Estimates for ideal, clean interfaces

{"compound": "Fe(110) on KCl(110) (rock salt structure)", "method": "ML-predicted r2SCAN+rVV10", "remark": "this method failed a lab check: a work of adhesion's change between two substrates", "W_sep [J/m2]": 0.63}
{"compound": "cubic CoAl(110) deposited on cubic Co(110)", "method": "ML-predicted r2SCAN+rVV10", "W_sep [J/m2]": 3.91}
{"compound": "Tl(0001) on Ta2O5(111) (B-type pentoxide structure)", "method": "ML-predicted r2SCAN+rVV10", "remark": "this method failed a lab check: a work of adhesion's change between two substrates", "W_sep [J/m2]": 0.48}
{"compound": "cubic LaZn(110) deposited on cubic KI(100)", "method": "ML-predicted r2SCAN+rVV10", "remark": "this method failed a lab check: work of separation", "W_sep [J/m2]": 0.36}
{"compound": "ZrO₂(001) (baddeleyite type) with a Pb(001) overlayer", "method": "ML-predicted r2SCAN+rVV10", "remark": "this method failed a lab check: a work of adhesion's change between two substrates", "W_sep [J/m2]": 0.47}
{"compound": "hexagonal CoSn(0001) deposited on orthorhombic BaCl₂(001)", "method": "ML-predicted r2SCAN+rVV10", "remark": "this method failed a lab check: work of separation", "W_sep [J/m2]": 0.54}
{"compound": "hexagonal ThNi₂(101̄1) deposited on hexagonal PrBr₃(101̄0)", "method": "ML-predicted r2SCAN+rVV10", "remark": "this method failed a lab check: work of separation", "W_sep [J/m2]": 0.62}
{"compound": "cubic Cr(111) deposited on rhombohedral MgPSe₃(0001)", "method": "ML-predicted r2SCAN+rVV10", "remark": "this method failed a lab check: work of separation", "W_sep [J/m2]": 2.33}
{"compound": "Cmcm V2B3(010) on Fm-3m TbTe(100)", "method": "ML-predicted r2SCAN+rVV10", "W_sep [J/m2]": 2.34}
{"compound": "cubic HoMg(100) deposited on hexagonal MoS₂(0001)", "method": "ML-predicted r2SCAN+rVV10", "remark": "this method failed a lab check: work of separation", "W_sep [J/m2]": 1.82}
{"compound": "anti-CdI2-type Ta₂C(011̄2) with a La(111) overlayer", "method": "ML-predicted r2SCAN+rVV10", "remark": "this method has passed no lab check, and failed one on pairs that react", "W_sep [J/m2]": 3}
{"compound": "cubic TiRe(110) deposited on rhombohedral In₆WO₁₂(123̄1̄)", "method": "ML-predicted r2SCAN+rVV10", "remark": "this method failed a lab check: work of separation", "W_sep [J/m2]": 3.28}
{"compound": "cubic CoSi₂(111) deposited on cubic FeNi₃(111)", "method": "ML-predicted r2SCAN+rVV10", "W_sep [J/m2]": 3.99}
{"compound": "hexagonal V₂AlC(0001) deposited on cubic HfIr₃(111)", "method": "ML-predicted r2SCAN+rVV10", "W_sep [J/m2]": 6.75}
{"compound": "P6/mmm SrAg5(10-10) on Fm-3m SrF2(111)", "method": "ML-predicted r2SCAN+rVV10", "remark": "this method failed a lab check: work of separation", "W_sep [J/m2]": 0.58}
{"compound": "orthorhombic Sr₂Nb₂O₇(010) deposited on rhombohedral KErS₂(101̄4)", "method": "ML-predicted r2SCAN+rVV10", "W_sep [J/m2]": 0.75}